| compound | space group | system | method | remark | result |
|---|---|---|---|---|---|
| (114) AlTaO4 surface | I41/a | - | ML-r2SCAN+rVV10 | - | surface energy 1.51 J/m² |
| Ti3Sn7O20 | Cmmm | H interstitial (H_i) | ML-HSE | further charges may be stable | transition level above valence band (+1/0) 3.13 eV |
| TlFeF4 | C2/c | - | ML-r2SCAN+U | - | formation energy -2.43 eV per atom |
| Mn5Hf7Zr2N14 | C2/m | - | ML-r²SCAN | - | bulk modulus 219 GPa |
| Al0.89Si0.06B0.05O0.88N0.433 glass | - | - | ML-r2SCAN+rVV10 | a learned potential made the glass | formation energy -2.50 eV/atom |
| (010) Li3PaS4 surface | Pmn21 | - | ML-r²SCAN | - | ionization potential 6.10 eV |
| single-layer MoSi2N4 contacted by NbC (100) | - | - | ML-r2SCAN+rVV10 with HSE06 band edges | this method failed a lab check | electron barrier 0.05 eV |
| LiCaPaS4 | Imma | - | ML-HSE | - | estimated band gap 2.88 eV |